ML-r²SCAN gives the Zn-Cu-Ir compound ZnCu12Ir3 in P4/mmm, No. 123 an unscreened plasma frequency of 4.75 eV.
ML-r²SCAN gives the Ba-Ag-Zn compound Ba2AgZn5 in Cmcm, No. 63 an unscreened plasma frequency of 3.01 eV.
ML-r²SCAN gives Sr2MgAg3As4 in P-4m2 an unscreened plasma frequency of 4.36 eV.
ML-r²SCAN predicts that BaSrGaCu3 in F-43m has an unscreened plasma frequency of 3.27 eV.
ML-r²SCAN gives the Sc-Al-Ga-Pt compound Sc2AlGaPt4 in C2/m, No. 12 an unscreened plasma frequency of 4.12 eV.
ML-r²SCAN gives the Y-Ni-Ga compound Y2NiGa7 in P4mm, No. 99 an unscreened plasma frequency of 3.66 eV.
ML-r²SCAN gives Mg8Sn3Bi2 in Cmmm an unscreened plasma frequency of 2.01 eV.
ML-r²SCAN+rVV10 gives Pb3BiTe4 (lead bismuth telluride) in Pm-3m, No. 221 an unscreened plasma frequency of 4.49 eV.
ML-r²SCAN predicts that Cr3Fe2Co3Ni in P-6m2 has an unscreened plasma frequency of 2.88 eV.
ML-r²SCAN predicts that CrAgZnBi in Pmmm has an unscreened plasma frequency of 4.77 eV.
ML-r²SCAN predicts that the Nd-Mg-Ir compound Nd4MgIr in F-43m, No. 216 has an unscreened plasma frequency of 1.44 eV.
ML-r²SCAN predicts that the La-Y-Sc-Pb compound La15YSc5Pb12 in Cm, No. 8 has an unscreened plasma frequency of 1.30 eV.
ML-r²SCAN predicts that the Cr-Mg compound Cr2Mg3 in P4132, No. 213 has an unscreened plasma frequency of 2.03 eV.
ML-r²SCAN predicts that Mg2Al13Pt5Rh6 in P4/mmm has an unscreened plasma frequency of 4.55 eV.
ML-r²SCAN gives Sr15Ta5RuPb9 in I4/mcm an unscreened plasma frequency of 1.21 eV.
ML-r²SCAN gives the Ga-Ir-Ru compound Ga6IrRu2 in Pnnm, No. 58 an unscreened plasma frequency of 3.42 eV.
ML-r²SCAN gives Ba6MgSi2 (barium magnesium silicide) in Immm, No. 71 an unscreened plasma frequency of 1.28 eV.
ML-r²SCAN predicts that Mg4TiPd5 in P4/mmm has an unscreened plasma frequency of 4.93 eV.
ML-r²SCAN gives the La-Ni-Sn-W compound La3Ni10Sn2W7 in P63/m, No. 176 an unscreened plasma frequency of 1.95 eV.
ML-r²SCAN predicts that LaInSi (lanthanum indium silicide) in C2/m, No. 12 has an unscreened plasma frequency of 2.48 eV.
ML-r²SCAN gives Sc7Ni3P3S5 in Pm, No. 6 an unscreened plasma frequency of 1.50 eV.
ML-r²SCAN predicts that the V-Ti-Pt compound VTi2Pt in Pmmn, No. 59 has an unscreened plasma frequency of 2.75 eV.
ML-r²SCAN gives the Ti-Mn-Cu-In compound TiMnCu4In2 in P4/mmm, No. 123 an unscreened plasma frequency of 3.99 eV.
ML-r²SCAN gives the Ca-Y-Co compound CaY12Co6 in Im-3, No. 204 an unscreened plasma frequency of 1.39 eV.
ML-r²SCAN gives Ga5Pd8Pt in Pmma an unscreened plasma frequency of 3.60 eV.
ML-r²SCAN predicts that Sr8Ag3SnGe8 (strontium silver tin germanide) in Immm, No. 71 has an unscreened plasma frequency of 2.13 eV.
ML-r²SCAN gives ScCoCuGe4 (scandium cobalt copper germanide) in Amm2, No. 38 an unscreened plasma frequency of 3.94 eV.
ML-r²SCAN predicts that the Sr-Ca-Ga compound SrCaGa3 in Cmcm, No. 63 has an unscreened plasma frequency of 3.17 eV.
ML-r²SCAN gives the Mg-Ga-Sn compound Mg5GaSn in C2/m, No. 12 an unscreened plasma frequency of 5.35 eV.
ML-r²SCAN predicts that the Zr-Ni-Pt compound Zr3NiPt2 in Cmcm, No. 63 has an unscreened plasma frequency of 3.21 eV.
ML-r²SCAN predicts that Hf9Sc6CuB3P13 in P-3m1, No. 164 has an unscreened plasma frequency of 2.77 eV.
ML-r²SCAN predicts that MgNb2Rh3 in P4/mmm has an unscreened plasma frequency of 5.44 eV.